Surrogate-model predictions

W(100) (Pm-3n) on a cubic Pb(110) substrate | estimated r²SCAN+rVV10 | interfacial work of separation: 2.64 J/m2
hexagonal ZrNi3(10-10) on a rhombohedral B(10-11) substrate | estimated r²SCAN+rVV10 (remark: this method failed a lab check: work of separation) | interfacial work of separation: 4.75 J/m2
tetragonal Pd4Se(100) on a cubic Rb2Se(110) substrate | estimated r²SCAN+rVV10 (remark: this method failed a lab check: work of separation) | interfacial work of separation: 1.16 J/m2
tetragonal TiGa3(101) on a cubic Cu(111) substrate | estimated r²SCAN+rVV10 | interfacial work of separation: 2.91 J/m2
cubic NbIr3(110) on a cubic LaPb3(110) substrate | estimated r²SCAN+rVV10 | interfacial work of separation: 3.16 J/m2
tetragonal FePd(001) on a tetragonal Pd4S(100) substrate | estimated r²SCAN+rVV10 | interfacial work of separation: 4.5 J/m2
P4/mbm Ta3B2(111) on I4/mcm TlInTe2(110) | estimated r²SCAN+rVV10 (remark: this method failed a lab check: work of separation) | interfacial work of separation: 2.49 J/m2
Ba(110) coating on A-type sesquioxide-structured La2O3(0001) | estimated r²SCAN+rVV10 (remark: this method failed a lab check: a work of adhesion's change between two substrates) | interfacial work of separation: 0.77 J/m2
cubic CdS(110) on a tetragonal Cu2ZnSiTe4(110) substrate | estimated r²SCAN+rVV10 | interfacial work of separation: 0.71 J/m2
Pm-3m LuMg(110) on Fm-3m SnTe(110) | estimated r²SCAN+rVV10 (remark: this method failed a lab check: work of separation) | interfacial work of separation: 1.53 J/m2
W(110) coating on MnP-structured PtSi(011) | estimated r²SCAN+rVV10 (remark: this method has passed no lab check, and failed one on pairs that react) | interfacial work of separation: 3.83 J/m2
tetragonal Pb2ZrTiO6(100) [perovskite (110)] on an orthorhombic CaSnO3(001) substrate | estimated r²SCAN+rVV10 | interfacial work of separation: 3.05 J/m2
Pm-3n Nb3Te(100) on Pnma GdScO3(100) | estimated r²SCAN+rVV10 (remark: this method failed a lab check: work of separation) | interfacial work of separation: 1.89 J/m2
hexagonal LaBr3(10-10) on a rhombohedral RbPrSe2(0001) substrate | estimated r²SCAN+rVV10 | interfacial work of separation: 0.4 J/m2
Fmmm Rb2P3(111) on Pa-3 PtAs2(100) | estimated r²SCAN+rVV10 | interfacial work of separation: 0.75 J/m2
Pm-3m Ti3InN(111) on P-3m1 PtSe2(0001) | estimated r²SCAN+rVV10 | interfacial work of separation: 1.89 J/m2
hexagonal Ti2GaN(0001) on a cubic ZnSe(111)A substrate | estimated r²SCAN+rVV10 (remark: this method failed a lab check: work of separation) | interfacial work of separation: 2.33 J/m2
cubic InTe(110) on an orthorhombic LaGaO3(100) substrate | estimated r²SCAN+rVV10 (remark: this method failed a lab check: work of separation) | interfacial work of separation: 0.64 J/m2
rhombohedral RbHoSe2(10-11) on an orthorhombic MgSiN2(100) substrate | estimated r²SCAN+rVV10 | interfacial work of separation: 0.68 J/m2
rhombohedral NdAlO3(10-11) on a rhombohedral GaGeTe(0001) substrate | estimated r²SCAN+rVV10 | interfacial work of separation: 0.33 J/m2
cubic ThN(111) on a cubic InSb(110) substrate | estimated r²SCAN+rVV10 (remark: this method failed a lab check: work of separation) | interfacial work of separation: 2.02 J/m2
tetragonal MnIr(112) on an orthorhombic ZnGeN2(010) substrate | estimated r²SCAN+rVV10 (remark: this method failed a lab check: work of separation) | interfacial work of separation: 2.58 J/m2
cubic TiIr3(100) on a rhombohedral CdCN2(11-20) substrate | estimated r²SCAN+rVV10 (remark: this method failed a lab check: work of separation) | interfacial work of separation: 2.34 J/m2
hexagonal ScB2(0001) on a cubic BaO(100) substrate | estimated r²SCAN+rVV10 (remark: this method failed a lab check: work of separation) | interfacial work of separation: 0.94 J/m2
cubic TiIr3(111) on a cubic Co2MnSi(110) substrate | estimated r²SCAN+rVV10 | interfacial work of separation: 4.79 J/m2
cubic Sc3InN(110) on a cubic MgSe2(100) substrate | estimated r²SCAN+rVV10 (remark: this method failed a lab check: work of separation) | interfacial work of separation: 3.08 J/m2
P63/mcm Zr5Si3(10-10) on Pm-3m PbTiO3(110) | estimated r²SCAN+rVV10 (remark: this method failed a lab check: work of separation) | interfacial work of separation: 3.2 J/m2
TaN(10-11) (P-6m2) on a tetragonal MnF2(100) substrate | estimated r²SCAN+rVV10 (remark: this method failed a lab check: work of separation) | interfacial work of separation: 2.25 J/m2
orthorhombic YAlO3(001) on a cubic ZnS(110) substrate | estimated r²SCAN+rVV10 | interfacial work of separation: 1.51 J/m2
cubic YSb(100) on a tetragonal CoF2(100) substrate | estimated r²SCAN+rVV10 (remark: this method failed a lab check: work of separation) | interfacial work of separation: 1.19 J/m2
tetragonal Mo5Si3(101) on a hexagonal YGa2(10-11) substrate | estimated r²SCAN+rVV10 | interfacial work of separation: 2.9 J/m2
hexagonal Pt2B(0001) on a cubic K(111) substrate | estimated r²SCAN+rVV10 | interfacial work of separation: 1.66 J/m2